# Neural-network predictions for possibly hypothetical materials (not calculations)

ML-DFT (r2SCAN) run on Ta2I (space group I4/mcm), single I ↔ Ta site swap, charge: 0 finished: ΔE for site exchange of a nearby atom pair = 3.55 eV
ML-DFT (r2SCAN) run on La2Au3Ga (space group Imm2), single La ↔ Au site swap, charge: 0 finished: ΔE for site exchange of a nearby atom pair = 2.41 eV
ML-DFT (r2SCAN) run on post-perovskite CaRhO3, single Ca ↔ Rh site swap, charge: 0 finished: ΔE for site exchange of a nearby atom pair = 3.77 eV
ML-DFT (r2SCAN) run on Nb2MoIn (space group P4/nmm), Mo and Nb on each other's sites, charge: 0 finished: ΔE for site exchange of a nearby atom pair = -0.07 eV
ML-DFT (r2SCAN) run on Mo3GaC2 (space group R-3m), single Ga ↔ C site swap, charge: 0 finished: ΔE for site exchange of a nearby atom pair = 2.71 eV
ML-DFT (r2SCAN) run on Ce2Co7B3 (space group P6/mmm), single Co ↔ Ce site swap, charge: 0 finished: ΔE for site exchange of a nearby atom pair = 3.33 eV
ML-DFT (r2SCAN) run on spinel ZnRh2O4, single Rh ↔ Zn site swap, charge: 0 finished: ΔE for site exchange of a nearby atom pair = 1.99 eV
ML-DFT (r2SCAN) run on Si9Tc2Ir14 (space group Pnma), single Ir ↔ Si site swap, charge: 0 finished: ΔE for site exchange of a nearby atom pair = 1.94 eV
ML-DFT (r2SCAN) run on Sr3BeGa4SiN8 (space group P-3m1), single Sr ↔ Ga site swap, charge: 0 finished: ΔE for site exchange of a nearby atom pair = 3.24 eV
ML-DFT (r2SCAN) run on InMn2SiN (space group Cmcm), single Mn ↔ Si site swap, charge: 0 finished: ΔE for site exchange of a nearby atom pair = 1.94 eV
ML-DFT (r2SCAN) run on CuMg2AlSe4 (space group I-42m), Cu and Mg on each other's sites, charge: 0 finished: ΔE for site exchange of a nearby atom pair = 0.34 eV
ML-DFT (r2SCAN) run on WRhSi (space group Pnma), single Rh ↔ W site swap, charge: 0 finished: ΔE for site exchange of a nearby atom pair = 0.91 eV
ML-DFT (r2SCAN) run on In2BiSb (space group I-42d), single In ↔ Bi site swap, charge: 0 finished: ΔE for site exchange of a nearby atom pair = 0.93 eV
ML-DFT (r2SCAN) run on Ga3Zn (space group Cmce), Ga and Zn on each other's sites, charge: 0 finished: ΔE for site exchange of a nearby atom pair = 0.14 eV
ML-r2SCAN+U+rVV10 run on VMoO5 (space group P4/n), single Mo ↔ V site swap, charge: 0 finished: ΔE for site exchange of a nearby atom pair = 0.22 eV
ML-DFT (r2SCAN) run on BaNiPdO4 (space group P63), Pd and Ni on each other's sites, charge: 0 finished: ΔE for site exchange of a nearby atom pair = 1.27 eV